# Machine-learning estimates for real and hypothetical materials (not simulated directly)

Formula; Space group; Theory; Electronic polarisability [Å³ per formula unit]
Cd(BF₄)₂; P4₂nm; ML-HSE06; 8
SrMgHgSe3; P21/m; ML-HSE06; 24
ScSbO4; Pnc2; ML-r2SCAN; 8
Sr₅Sn₂Se₆S; C2/m; ML-r2SCAN and r2SCAN+rVV10; 69
BaSrMgWO6; P-1; ML-HSE06; 15
barium titanium oxide Ba₄Ti₃O₁₀; I4/mmm; ML-HSE06; 33
calcium manganese oxide Ca₂MnO₃; C2/c; ML-r2SCAN; 9
Ag₂AlBO₄; P-1; ML-r2SCAN; 11
Ca₃TiSe₅O₂; P2₁2₁2₁; ML-HSE06; 35
potassium telluride KTe₃; C2; ML-r2SCAN and r2SCAN+rVV10; 30
Na₃Cr₃Fe₅Se₆O₃₆; R-3; ML-HSE06; 58
GdF3; P-3c1; ML-r2SCAN; 4.3
GeReO₄; Cmmm; ML-HSE06; 9
Na₂BSO₄Cl₃; P-1; ML-r2SCAN; 15
lithium gold bromide LiAuBr₄; P2₁/c; ML-r2SCAN and r2SCAN+rVV10; 22
manganese vanadium cobalt fluoride Mn₃V₂Co₃F₂₀; P2₁/c; ML-r2SCAN+U and HSE06; 29
rubidium rhodium oxide Rb₃RhO₃; Cmcm; ML-r2SCAN+U and HSE06; 15
Sr(NH₂)₂ (strontium amide); P2₁/c; ML-HSE06; 6.4
bismuth titanium tantalum oxide BiTiTaO₆; P312; ML-HSE06; 17
barium strontium lead sulfide Ba₂SrPbS₄; Imma; ML-HSE06; 33
cobalt tin oxide Co₂SnO₄; Fddd; ML-HSE06; 10
SrGa2(P2O7)2; P21; ML-r2SCAN+U and HSE06; 22
MgCuF4; P21/c; ML-r2SCAN+U and HSE06; 4.4
InSbF4; P21/c; ML-HSE06; 11